Values estimated by a neural network for real and hypothetical materials (not calculations).

SiO2–Ta2O5–Y2O3 glass (81 mol% SiO2, 16.1 mol% Ta2O5, 3 mol% Y2O3) by ML-r2SCAN meta-GGA (remark: a learned potential made the glass) -> per-atom formation energy -2.97 eV/atom
Fm-3m MgO(100) on Pnma SrH2(100) by ML-r²SCAN+rVV10 with HSE06 band edges -> valence band offset ΔEv (positive if lower in the substrate) -0.78 eV
a-Ti0.6Sc0.4O1.8/InSb interface by ML-r²SCAN with hybrid band edges (remark: a learned potential made the glass; this method failed a lab check) -> conduction band offset ΔEc (positive if lower in the semiconductor) 2.07 eV
W3Mo3Cr5AlNb8 (Immm, No. 71) by ML-rev-vdW-DF2 -> E_f -0.02 eV/atom
amorphous Sn49Ga28In23 oxide by ML-r²SCAN+rVV10 (remark: a learned potential made the glass) -> density ρ 6.38 g/cm3
ZrBa6S8 (Fm-3m, No. 225) by ML-GW (G₀W₀@r²SCAN) -> predicted energy gap 3.79 eV
Se87Bi13 glass by ML-r²SCAN with HSE06's shift (remark: a learned potential made the glass; this method failed a lab check) -> predicted E_Tauc 1.28 eV
amorphous Al44Si31Ta25 oxynitride with 40% N by ML-r²SCAN+rVV10 (remark: a learned potential made the glass) -> density ρ 4.94 g/cm3
amorphous B39Ca37Si24 oxide by ML-r²SCAN+rVV10 (remark: a learned potential made the glass) -> energy of formation ΔEf -2.99 eV/atom
TaSbO5 (P2_1/c, No. 14), (011)-oriented surface by ML-r2SCAN meta-GGA -> surface formation energy 1.26 J/m2
PtMgBa3O6 (R-3c, No. 167) by ML-r2SCAN meta-GGA (remark: without LO-TO splitting) -> highest Γ-point phonon frequency 597 cm^-1
Sr3Ca2Nb5Ag3Rh2Au10 (P-6m2) by ML-r2SCAN meta-GGA -> bulk modulus K 99 GPa
cubic ZrW2 (100)/tetragonal ZnF2 (100) stack by ML-r²SCAN+rVV10 with HSE06 band edges (remark: this method failed a lab check) -> n-type SBH 1.02 eV
Zn3Rh2Sr3 (Cmcm, No. 63), (041)-oriented surface by ML-r2SCAN meta-GGA -> workfunction 2.49 eV
HgRb2Se2 (I4/mmm, No. 139) by ML-r2SCAN meta-GGA -> predicted energy gap 2.13 eV
Zn3B6WS3O11 (P3, No. 143) by ML-HSE06 hybrid DFT -> electronic part of the relative permittivity (εel) 3.68
MoPrN3 (P2_1/m, No. 11) by ML-HSE06 hybrid DFT (remark: 4f levels left out) -> predicted energy gap 1.99 eV
ZrO2–Al2O3–Ta2O5 glass (71.8 mol% ZrO2, 14.7 mol% Al2O3, 13.5 mol% Ta2O5) by ML-r²SCAN+rVV10 (remark: a learned potential made the glass) -> density ρ 5.76 g/cm3
CrGeNbO6 (P4_2nm, No. 102) by ML-HSE06 hybrid DFT -> predicted energy gap 3.44 eV
BL TaNiTe3 by ML-r²SCAN+rVV10 (remark: this method failed a lab check) -> work of adhesion 0.351 J/m2
Ga9Au2La3 (P6_3, No. 173) by ML-r2SCAN meta-GGA -> ωp 2.78 eV
CaV3GaNi6Sb5 (P-4m2) by ML-r2SCAN meta-GGA -> bulk resistivity at room temperature 109 micro-ohm cm
Mo12GaGd7O48 (R3, No. 146) by ML-HSE06 hybrid DFT (remark: without LO-TO splitting) -> highest Γ-point phonon frequency 1021 cm^-1
ZnY2TeO6 (Cc, No. 9) by ML-r²SCAN+U and HSE06 -> static dielectric constant κ 15.7